NbMnSb (F-43m), (110) surface by an ML model of the study of adsorption in HSE06+D4 (starting from r2SCAN's structures) -> ΔE_ads of C (HSE06-D4) 1.54 eV
CsCa3ScMg8N16 (P-6m2, No. 187), (0001) surface by ML-RPBE -> RPBE adsorption energy of N 1.39 eV
Sc2RhGe2 (C2/m, No. 12), (11-2) surface by ML-RPBE -> RPBE adsorption energy of O -1.55 eV
Li2ThTe3 (Fddd, No. 70), (010) surface by an ML model of the study of adsorption in HSE06 (starting from r2SCAN's structures) -> E_ads of CO (HSE06) -0.43 eV
NiY3B4 (P21/m, No. 11), (012) surface by ML-RPBE -> adsorption energy of CO calculated with the RPBE functional -2.08 eV
Cd2ZnTe3 (Cmc21), (100) surface by an ML model of the study of adsorption in HSE06 (starting from r2SCAN's structures) -> HSE06-calculated oxygen adsorption energy ΔE_O 2.28 eV
La3ThO5N (P21/m), (102) surface by an ML model of the study of adsorption in HSE06 (starting from r2SCAN+rVV10's structures) -> E_ads of CO (HSE06) -1.02 eV
Hf6Co7Ga16 (Fm-3m), (100) surface by ML-DFT (r2SCAN) -> adsorption energy of CO calculated with the r²SCAN functional -2.84 eV